Surrogate-model predictions

HfO2 in Pca21, nearest-neighbour pair of Na on the Hf sublattice and Al at a site normally held by Hf
functional: ML-estimated HSE06
remark: shallow levels aren't counted
0/-1 level relative to the VBM: 1.05 eV